Estimated by a model fitted to DFT

When a film of AlTi4N3(0001) on YAlO3(001) is calculated with ML-estimated r2SCAN+rVV10 (remark: this method failed a lab check: work of separation), the work of separation per unit area is 2.37 J/m^2. When a film of Ni2Si(001) on Sr2PdO3(001) is calculated with ML-estimated r2SCAN+rVV10 (remark: this method failed a lab check: work of separation), the work of separation per unit area is 1.64 J/m^2. When a film of Ru(10-11) on TiTe2(0001) is calculated with ML-estimated r2SCAN+rVV10, the work of separation per unit area is 2 J/m^2. When a film of BaMg2As2(0001) on tetragonal GeO2(101) is calculated with ML-estimated r2SCAN+rVV10, the work of separation per unit area is 1.06 J/m^2.